Machine-learning estimates, not calculations

ML-estimated r²SCAN+rVV10 run on F-43m ZrCoBi(110) on F-43m AlSb(110) finished: work of separation = 2.1 J m⁻²
ML-estimated r²SCAN+rVV10 run on ZnCr2O4(100) (Fd-3m) deposited on SnO(001) (P4/nmm) finished: work of separation = 0.84 J m⁻²
ML-estimated r²SCAN+rVV10 run on Sr(111) on LaInO3(001) (orthorhombic perovskite structure) (remark: this method failed a lab check: a work of adhesion's change between two substrates) finished: work of separation = 2.33 J m⁻²
ML-estimated r²SCAN+rVV10 run on I4/mmm Y2BiO2(101) on P63/mmc Al5C3N(0001) (remark: this method failed a lab check: work of separation) finished: work of separation = 1 J m⁻²
ML-estimated r²SCAN+rVV10 run on Pm-3m HfIr3(100) on P4/nmm AgLaOS(001) (remark: this method failed a lab check: work of separation) finished: work of separation = 2.6 J m⁻²
ML-estimated r²SCAN+rVV10 run on Ca-terminated CaSnO3(010) (orthorhombic perovskite type)/Ir(111) interface (remark: this method failed a lab check: a work of adhesion's change between two substrates) finished: work of separation = 1.16 J m⁻²
ML-estimated r²SCAN+rVV10 run on ScPdSb(100) (F-43m) deposited on Ba2PdF6(100) (Cmce) finished: work of separation = 1.65 J m⁻²
ML-estimated r²SCAN+rVV10 run on Pnma NaMgF3(010) on F-43m GaP(110) finished: work of separation = 0.38 J m⁻²
ML-estimated r²SCAN+rVV10 run on MoN(10−11) (δ-MoN type)/TiAl(101) interface (remark: this method has passed no lab check, and failed one on pairs that react) finished: work of separation = 3.92 J m⁻²
ML-estimated r²SCAN+rVV10 run on AuSn(0001) (P63/mmc) deposited on TiGa3(001) (I4/mmm) finished: work of separation = 2.56 J m⁻²
ML-estimated r²SCAN+rVV10 run on CuAu(101) (P4/mmm) deposited on Ti5Si4(001) (P41212) finished: work of separation = 3.08 J m⁻²
ML-estimated r²SCAN+rVV10 run on InSe(0001) (R3m) deposited on LaCrO3(110) (Pnma) finished: work of separation = 0.36 J m⁻²
ML-estimated r²SCAN+rVV10 run on I-42m Cu2HgSiTe4(001) on F-43m HfPdSn(100) finished: work of separation = 1.85 J m⁻²
ML-estimated r²SCAN+rVV10 run on Mg(0001) (P63/mmc) deposited on K3OI(110) (Pm-3m) (remark: this method failed a lab check: work of separation) finished: work of separation = 0.21 J m⁻²
ML-estimated r²SCAN+rVV10 run on Zr3AlN(021) (Cmcm) deposited on ScB2(10-11) (P6/mmm) finished: work of separation = 3.57 J m⁻²
ML-estimated r²SCAN+rVV10 run on Mn2Au(110) (I4/mmm) deposited on WC(10-10) (P-6m2) finished: work of separation = 3.56 J m⁻²
ML-estimated r²SCAN+rVV10 run on NbTe4(100) (P4/mcc) deposited on CdTe(110) (F-43m) (remark: this method failed a lab check: work of separation) finished: work of separation = 0.34 J m⁻²
ML-estimated r²SCAN+rVV10 run on Si3Ge(110) (P-4m2) [diamond structure (100)] deposited on ScNiSb(110) (F-43m) finished: work of separation = 1.85 J m⁻²
ML-estimated r²SCAN+rVV10 run on P4/mmm NbIr(101) on I41/a BaMoO4(101) (remark: this method failed a lab check: work of separation) finished: work of separation = 0.99 J m⁻²
ML-estimated r²SCAN+rVV10 run on Ag(111) (Fm-3m) deposited on Na3Sb(10-10) (P63/mmc) (remark: this method failed a lab check: work of separation) finished: work of separation = 0.71 J m⁻²
ML-estimated r²SCAN+rVV10 run on CoAl(110) (Pm-3m) deposited on V3Si(100) (Pm-3n) finished: work of separation = 4.24 J m⁻²
ML-estimated r²SCAN+rVV10 run on BiS2(10-1) (C2/m) deposited on LaAsTe(101) (Pnma) finished: work of separation = 1.41 J m⁻²
ML-estimated r²SCAN+rVV10 run on I4/mmm NbPd3(001) on Pm-3n Nb3Te(110) finished: work of separation = 4.73 J m⁻²
ML-estimated r²SCAN+rVV10 run on PrOCl(001) (P4/nmm) deposited on ScTaO4(110) (P2/c) finished: work of separation = 0.39 J m⁻²
ML-estimated r²SCAN+rVV10 run on MnPt(101) (P4/mmm) deposited on Ir3Si4(100) (Pnma) finished: work of separation = 3.15 J m⁻²
ML-estimated r²SCAN+rVV10 run on WSi2(110) (I4/mmm) deposited on TmTl(111) (Pm-3m) finished: work of separation = 2.64 J m⁻²
ML-estimated r²SCAN+rVV10 run on Pb(001) on TiSi(001) (FeB structure) (remark: this method has passed no lab check, and failed one on pairs that react) finished: work of separation = 1.35 J m⁻²
ML-estimated r²SCAN+rVV10 run on BaZnOS(010) (Cmcm) deposited on SnSe(010) (Cmcm) finished: work of separation = 0.37 J m⁻²
ML-estimated r²SCAN+rVV10 run on Pt(111) (Fm-3m) deposited on HgF2(100) (Fm-3m) (remark: this method failed a lab check: work of separation) finished: work of separation = 1.48 J m⁻²
ML-estimated r²SCAN+rVV10 run on NbB(010) (CrB type)/V(110) interface (remark: this method has passed no lab check, and failed one on pairs that react) finished: work of separation = 4.7 J m⁻²
ML-estimated r²SCAN+rVV10 run on CsHgF3(110) (Pm-3m) deposited on C(100) (Fd-3m) finished: work of separation = 2.13 J m⁻²
ML-estimated r²SCAN+rVV10 run on TaB(010) (Cmcm) deposited on WB(001) (I41/amd) finished: work of separation = 7.06 J m⁻²